Estimates for ideal, clean interfaces

{"formula": "cubic TbHg(100) deposited on cubic SrS(100)", "xc": "estimated r²SCAN+rVV10", "remark": "this method failed a lab check: work of separation", "work of separation [J/m²]": 0.9}
{"formula": "fcc Pt(111) deposited on tetragonal Ca₄Sb₂O(001)", "xc": "estimated r²SCAN+rVV10", "remark": "this method failed a lab check: work of separation", "work of separation [J/m²]": 2}